Estimated by a model fitted to DFT

Pt(001) on MoN(10−11) (δ-MoN structure); ML-predicted r²SCAN+rVV10 (remark: this method has passed no lab check, and failed one on pairs that react); work of separation 3.66 J m⁻²
cubic ScPd<sub>3</sub>(100) on top of hexagonal Ru<sub>7</sub>B<sub>3</sub>(10-10); ML-predicted r²SCAN+rVV10; work of separation 3.92 J m⁻²
Pm-3m PdCu3(100) on P41212 TeO2(100); ML-predicted r²SCAN+rVV10 (remark: this method failed a lab check: work of separation); work of separation 1 J m⁻²
fluorite-type NiSi<sub>2</sub>(110) on top of orthorhombic La<sub>2</sub>TiO<sub>5</sub>(001); ML-predicted r²SCAN+rVV10 (remark: this method failed a lab check: work of separation); work of separation 1.59 J m⁻²
fluorite-type NiSi<sub>2</sub>(111) on top of zircon-type HfSiO<sub>4</sub>(101); ML-predicted r²SCAN+rVV10 (remark: this method failed a lab check: work of separation); work of separation 1.02 J m⁻²
cubic SrZrO<sub>3</sub>(100) on top of tetragonal Cu<sub>2</sub>CdSiTe<sub>4</sub>(001); ML-predicted r²SCAN+rVV10; work of separation 0.85 J m⁻²
Ca(001)/YB-terminated YB<sub>2</sub>(11−21) stack; ML-predicted r²SCAN+rVV10 (remark: this method has passed no lab check, and failed one on pairs that react); work of separation 1.77 J m⁻²
trirutile Bi<sub>2</sub>MgO<sub>6</sub>(100) on top of cubic ZnSe(110); ML-predicted r²SCAN+rVV10; work of separation 1.32 J m⁻²
P63/mmc Mg(10-10) on Fd-3m ZrW2(111); ML-predicted r²SCAN+rVV10; work of separation 3.52 J m⁻²
Pm-3n V3Sn(110) on P-4m2 AlGaAs2(100) [zincblende (110)]; ML-predicted r²SCAN+rVV10 (remark: this method failed a lab check: work of separation); work of separation 3.57 J m⁻²
trigonal SnS<sub>2</sub>(0001) on top of tetragonal PbTiO<sub>3</sub>(210); ML-predicted r²SCAN+rVV10; work of separation 0.34 J m⁻²
orthorhombic ZrSi(001) on top of C15 MgCu<sub>2</sub>(100); ML-predicted r²SCAN+rVV10; work of separation 2.59 J m⁻²